Estimated by a model fitted to DFT

C [Fd-3m], Ge_C-V_C complex by surrogate HSE06 => binding energy for Ge_C(0) + v_C(-1) → Ge_C–v_C(-1) 6.71 eV
α-quartz SiO2, nearest-neighbour pair of a single As atom replacing Si and a single Fe atom replacing Si by estimated HSE06 => pair binding energy at total charge 0 1.34 eV
beta-Ga2O3, vacancy of Ga next to a vacancy of Ga by ML-estimated HSE06 => binding energy (positive if they attract) (between neutral defects) 1.65 eV
wurtzite AlN [P63mc], nearest-neighbor pair of interstitial H and substitutional Fe on the Al sublattice by ML-HSE06 => pair binding energy (Fe_Al(-1) + H_i(-1) → Fe_Al–H_i(-2)) -0.21 eV
baddeleyite (zirconium(IV) oxide), complex formed by Ni replacing Zr and vanadium at an interstitial site by estimated HSE06 => binding energy ((Ni$_\text{Zr}$-vanadium$_\text{i}$) (q = +3) from Ni$_\text{Zr}$ (q = 0) + vanadium$_\text{i}$ (q = +3), energy released on pairing) 0.91 eV
CuAu-type InGaAs2, nearest-neighbour configuration of one Al atom in place of a host In atom and one W atom in place of a host In atom, an ordered alloy by ML-predicted HSE06 => charge-conserving binding energy for Al_In(0) + W_In(+1) → Al_In–W_In(+1) -0.03 eV
β-Si3N4, Ga_Si-Mn_Si complex by ML-HSE06 => binding energy (positive if they attract) (Ga_Si(-1) + Mn_Si(-1) → Ga_Si–Mn_Si(-2)) -0.53 eV
InGaZnO4 [P2/m], nearest-neighbor pair of Mg in place of one In atom and substitutional B on the In sublattice, an ordered alloy by ML-estimated HSE06 => fixed-charge binding energy (q = +2) 0.49 eV
wurtzite GaN, interstitial Li atom with a single Na atom replacing Ga as its nearest neighbour by surrogate HSE06 => binding energy for E_F pinned at the valence band's top 0.43 eV
cubic BAs [F-43m], substitutional Si on the As site and Lu on the B sublattice on neighbouring sites by ML-estimated HSE06 => binding energy of the pair in charge state -1 -0.08 eV
α-Al2O3, H_i defect with the Ni_i defect as its nearest neighbour by estimated HSE06 => binding energy at E_F = mid-gap 0.45 eV
HfSiO4 [I41/amd], Ge on Si's site next to Zr on Hf's site by estimated HSE06 => binding energy of the pair in charge state -2 0.36 eV
sinoite (Si2N2O), first-neighbour pair formed by Re substituting for Si and one Se atom in place of a host N atom by surrogate HSE06 => complex binding energy, Re_Si(+1) + Se_N(+1) → Re_Si–Se_N(+2) -0.41 eV
rutile SnO2, interstitial Cu beside La replacing a Sn atom by ML-HSE06 => binding energy (positive if they attract) (La_Sn(-1) + Cu_i(+1) → La_Sn–Cu_i(0)) 0.8 eV
Hf0.5Zr0.5O2 in hafnia's polar orthorhombic form, with Hf and Zr in alternate (001) planes, nearest-neighbor pair of Li in place of one Zr atom and La on the Hf site by ML-estimated HSE06 => charge-conserving binding energy for La_Hf(+1) + Li_Zr(+1) → La_Hf–Li_Zr(+2) 1.38 eV
zinc-blende GaAs, beryllium on the gallium site paired with iron at a gallium site by estimated HSE06 => binding energy at E_F = the conduction band's bottom -0.31 eV
MgO [Fm-3m], Be on Mg's site next to interstitial Cl by surrogate HSE06 => binding energy (positive if they attract) (Be_Mg(+1) + Cl_i(+1) → Be_Mg–Cl_i(+2)) 0.87 eV
3C-SiC [F-43m], antimony in place of one silicon atom beside chromium replacing a carbon atom by ML-estimated HSE06 => binding energy when E_F lies at the conduction band's bottom 0.39 eV
silicon, P on Si's site next to interstitial Be by surrogate HSE06 => neutral binding energy 0.28 eV
rutile TiO2, Ni_i defect and the Hf_Ti substitutional defect on neighbouring sites by surrogate HSE06 => reaction energy gain for Hf_Ti(0) + Ni_i(0) → Hf_Ti–Ni_i(0) 0.02 eV
wurtzite BeO [P63mc], 1NN complex of the Fe_Be substitutional defect with one Li atom in place of a host Be atom by ML-estimated HSE06 => binding energy (positive if they attract) (Fe_Be(+1) + Li_Be(-1) → Fe_Be–Li_Be(0)) 0.77 eV
bixbyite In2O3, nearest-neighbor pair of S substituting for O and Ge on the In site by surrogate HSE06 => energy gain upon Ge_In(+1) + S_O(+4) → Ge_In–S_O(+5) -0.56 eV
zinc-blende ZnTe, interstitial O paired with one Si atom in place of a host Zn atom at nearest-neighbour distance by surrogate HSE06 => binding energy for Si_Zn(0) + O_i(0) → Si_Zn–O_i(0) 0.52 eV
zinc-blende GaSb, nearest-neighbour pair of the Te_Sb substitutional defect and N at a site normally held by Sb by surrogate HSE06 => complex binding energy with E_F at the conduction band's bottom 0.16 eV
monoclinic HfO2, Lu on Hf's site next to Na on Hf's site by surrogate HSE06 => binding energy at E_F = the host's own trapped hole's level 0.52 eV
zinc-blende AlAs [F-43m], interstitial Cl next to interstitial vanadium (V, which isn't a vacancy) by ML-DFT-HSE06 => binding energy (positive if they attract) (Cl_i(+1) + vanadium_i(+1) → Cl_i–vanadium_i(+2)) 0.38 eV
zinc-blende ZnS [F-43m], single Sb atom replacing Zn immediately neighbouring substitutional F on the S site by ML-HSE06 => charge-conserving binding energy for F_S(+1) + Sb_Zn(-1) → F_S–Sb_Zn(0) 1.66 eV
zinc-blende BN, Cu_i defect adjacent to a single O atom replacing N by surrogate HSE06 => fixed-charge binding energy for O_N(+1) + Cu_i(0) → O_N–Cu_i(+1) 0.8 eV
2H-WSe2 [P63/mmc], nearest-neighbour pair of Al at a site normally held by W and a single P atom replacing Se by estimated HSE06 => binding energy (positive if they attract) (between neutral defects) 0.52 eV
ZB InP, As_In-C_P pair by surrogate HSE06 => binding energy for As_In(0) + C_P(-1) → As_In–C_P(-1) 0.28 eV
bulk 2H-MoS2, complex of Be substituting for Mo and a Fe interstitial by ML-HSE06 => binding energy for Be_Mo(-1) + Fe_i(+2) → Be_Mo–Fe_i(+1) 1.96 eV
wurtzite ZnO, complex of As replacing an O atom and B at a Zn site by ML-estimated HSE06 => binding energy with the Fermi level at the valence band's top 0.63 eV